Surrogate-model predictions

| Compound | Method | Work per unit area to separate the interface into two free surfaces [J m-2] |
|---|---|---|
| hexagonal La(0001)/TaP(103) | estimated r²SCAN+rVV10 | 2.87 |
| Ni₃Sn₄(001)/Ni₃Se₂(101̄1) | estimated r²SCAN+rVV10 | 1.29 |
| LiBr(100)/FeP₂(101) | estimated r²SCAN+rVV10 | 0.41 |
| Rb₂PtS₂(011)/cubic GeTe(110) | estimated r²SCAN+rVV10 | 0.37 |